Compound, Space group, System, Theory, Remark, Result
B₆O, "R3̄m, rhombohedral", "point defect C_O, in the growth that favours it most", ML-r2SCAN with HSE06 band edges, further charges may be stable, defect formation energy at mid-gap 0.35 eV
Al₂₁Si₂GeIr₃O₂₄, "P1̄, triclinic", "point defect V_O, in the growth that favours it most", ML-r2SCAN with HSE06 band edges, further charges may be stable, defect formation energy at mid-gap 1.88 eV
Ca2SnO4, Pbam, "Al on Sn's site, in the growth that favours it most", ML-r2SCAN with HSE06 band edges, further charges may be stable, defect formation energy at mid-gap 1.11 eV
LiPF₆, "Ccce, orthorhombic", "point defect V_Li, in the growth that favours it most", ML-r2SCAN with HSE06 band edges, further charges may be stable, defect formation energy at mid-gap -1.27 eV
AgZnScF₆, "P3̄1c, trigonal", "point defect Cd_F, in the growth that favours it most", ML-r2SCAN with HSE06 band edges, further charges may be stable, defect formation energy at mid-gap 3.37 eV
RbLi2BO3, Pmmn, "Rb on Li's site, in the growth that favours it most", ML-r2SCAN with HSE06 band edges, further charges may be stable, defect formation energy at mid-gap 1.93 eV
Fr₂SiS₄, "C2/m, monoclinic", "point defect S_Fr, in the growth that favours it most", ML-r2SCAN+rVV10 with HSE06 band edges, further charges may be stable, defect formation energy at mid-gap 0.94 eV
BaS₂, "I4/mmm, tetragonal", "point defect Se_S, in the growth that favours it most", ML-r2SCAN+rVV10 with HSE06 band edges, further charges may be stable, defect formation energy at mid-gap 0.30 eV
GaAl2P3, Cc, "Mg on Al's site, in the growth that favours it most", ML-r2SCAN with HSE06 band edges, further charges may be stable, defect formation energy at mid-gap 0.68 eV
RbTl₂I₃, "P3̄m1, trigonal", point defect Te_I, "an ML model of the study of a defect (r2SCAN, against HSE06's band edges)", further charges may be stable, ΔE_f of the defect at midgap under optimal growth conditions for its formation 0.37 eV
TeSeO4, Cc, "Cl on O's site, in the growth that favours it most", ML-r2SCAN with HSE06 band edges, further charges may be stable, defect formation energy at mid-gap 1.67 eV
Mg₂Ge₃O₈, "Pmma, orthorhombic", point defect V_O, "an ML model of the study of a defect (r2SCAN, against HSE06's band edges)", further charges may be stable, ΔE_f of the defect at midgap under optimal growth conditions for its formation 1.20 eV
Ag6Sn6B2Se9S2, P-1, interstitial H, "an ML model of the study of a defect (r2SCAN, against HSE06's band edges)", further charges may be stable, ΔE_f of the defect at midgap under optimal growth conditions for its formation 1.23 eV
Sn₂(SO₄)₃, "P1̄, triclinic", "point defect C_O, in the growth that favours it most", ML-r2SCAN+rVV10 with HSE06 band edges, further charges may be stable, defect formation energy at mid-gap 4.76 eV
SiOSe, Pnma, Ni on Si's site, "an ML model of the study of a defect (r2SCAN, against HSE06's band edges, with one trapped carrier's self-interaction removed)", further charges may be stable, ΔE_f of the defect at midgap under optimal growth conditions for its formation 2.57 eV
Cs₃NdMo₃O₁₂, "Pnma, orthorhombic", "point defect Nd_Cs, in the growth that favours it most", ML-r2SCAN with HSE06 band edges, further charges may be stable, defect formation energy at mid-gap -0.03 eV